Within ML-r2SCAN+rVV10 with HSE06 band edges, rhombohedral AlF₃(01-12)/monoclinic CaGa₄O₇(20-1) is found to have a VBO (AlF₃ relative to CaGa₄O₇) of -3.7 eV.